ML estimates for materials that may not exist (not simulated directly).

Calculations on W(110) on B-ended ZrB2(0001) (aluminium diboride structure) with ML-r2SCAN+rVV10 (remark: this method failed a lab check) yield a work of separation of 6.28 J/m².

Calculations on WO$_{3}$(010) covered by Au(111) with ML-r2SCAN+rVV10 (remark: this method failed a lab check) yield a work of separation of 0.40 J/m².

With ML-r2SCAN+rVV10, we obtain for Sr-ended SrHfO$_{3}$(101) covered by Fe(110) (remark: this method failed a lab check) a work of separation of 1.35 J/m².

With ML-r2SCAN+rVV10, we obtain for Ti-ended Ti$_{5}$Si$_{3}$(0001) covered by W(110) (remark: this method failed a lab check) a work of separation of 4.15 J/m².

Calculations on Li$_{2}$O(111) covered by Pd(111) with ML-r2SCAN+rVV10 (remark: this method failed a lab check) yield a work of separation of 0.83 J/m².

Calculations on RuO$_{2}$(110) covered by Fe(110) with ML-r2SCAN+rVV10 (remark: this method failed a lab check) yield a work of separation of 3.33 J/m².

With ML-r2SCAN+rVV10, we obtain for W$_{2}$C(101) covered by Ti(0001) (remark: this method failed a lab check) a work of separation of 5.44 J/m².

Calculations on KBr(110) covered by In(101) with ML-r2SCAN+rVV10 (remark: this method failed a lab check) yield a work of separation of 0.29 J/m².